Estimates, from a fitted model

Columns: ML-estimated melting point [kelvins]; ML-estimated formation energy [eV atom⁻¹]
PbI, 672 -0.47
Rb3GdCl6, 1025 -2.4
La6Si6P2PbO27, 1791 -3.3
Zr9Sm26Ru8, 1114 -0.26
Li8PbS6, 1148 -1.3
F, 78.0 -0.22
Cd3S2I2, 975 -0.71
CsBa2, 683 -0.02